Machine-learning estimates, not calculations

ML-estimated HSE06 run on zinc blende indium phosphide (F-43m), In-site Ba adjacent to interstitial N (remark: shallow levels aren't counted) finished: (0/+1) thermodynamic transition level above the valence band edge = 0.09 eV
ML-HSE06 run on monoclinic hafnium oxide, O-site Si adjacent to Hf-site Ta (remark: shallow levels aren't counted) finished: (-2/-1) thermodynamic transition level above the valence band edge = 5.22 eV
ML-estimated HSE06 run on cubic yttrium oxide, O-site C adjacent to Y-site W (remark: shallow levels aren't counted) finished: (+6/+7) thermodynamic transition level above the valence band edge = 1.49 eV
surrogate HSE06 run on α-quartz silica (P3221), Si-site Mg adjacent to interstitial Be (remark: shallow levels aren't counted) finished: (-1/0) thermodynamic transition level above the valence band edge = 6.4 eV
estimated HSE06 run on rutile germanium dioxide, Ge-site Si adjacent to interstitial Cu (remark: shallow levels aren't counted) finished: (+2/+3) thermodynamic transition level above the valence band edge = 0.14 eV
ML-HSE06 run on wurtzite beryllium oxide (P63mc), Be-site Ag adjacent to interstitial N (remark: shallow levels aren't counted) finished: (-2/-1) thermodynamic transition level above the valence band edge = 4.84 eV
surrogate HSE06 run on zinc blende gallium antimonide, Sb-site Br adjacent to Ga-site Si (remark: shallow levels aren't counted) finished: (+1/+2) thermodynamic transition level above the valence band edge = 0.09 eV
surrogate HSE06 run on C (Fd-3m), Sc on C's site next to Sn on C's site (remark: shallow levels aren't counted) finished: (0/+1) thermodynamic transition level above the valence band edge = 3.29 eV
estimated HSE06 run on hexagonal gallium nitride, Ga-site Si adjacent to a vacancy on the N sublattice (remark: shallow levels aren't counted) finished: (0/+1) thermodynamic transition level above the valence band edge = 2.63 eV
estimated HSE06 run on 4H-silicon carbide, Si-site B adjacent to Si-site Mg (remark: shallow levels aren't counted) finished: (-1/0) thermodynamic transition level above the valence band edge = 0.7 eV
ML-HSE06 run on 2H-MoS2 (P63/mmc), Ta on Mo's site next to interstitial vanadium (V, which isn't a vacancy) (remark: shallow levels aren't counted) finished: (0/+1) thermodynamic transition level above the valence band edge = 1.23 eV
ML-HSE06 run on zinc blende gallium phosphide, Ga-site K adjacent to interstitial H (remark: shallow levels aren't counted) finished: (0/+1) thermodynamic transition level above the valence band edge = 0.3 eV
surrogate HSE06 run on monoclinic gallium oxide, Ga-site Ag adjacent to Ga-site Zn (remark: shallow levels aren't counted) finished: (-2/-1) thermodynamic transition level above the valence band edge = 1.93 eV
ML-estimated HSE06 run on h-BN (P63/mmc), Cl on N's site next to O on N's site (remark: shallow levels aren't counted) finished: (-1/0) thermodynamic transition level above the valence band edge = 4.6 eV
surrogate HSE06 run on fluorite calcium fluoride, Ca-site Be adjacent to Ca-site Y (remark: shallow levels aren't counted) finished: (+1/+2) thermodynamic transition level above the valence band edge = 0.94 eV
estimated HSE06 run on InGaZnO4 (IGZO) (P2/m), In-site Ge adjacent to Ga-site Na, ordered alloy (remark: shallow levels aren't counted) finished: (-1/0) thermodynamic transition level above the valence band edge = 0.83 eV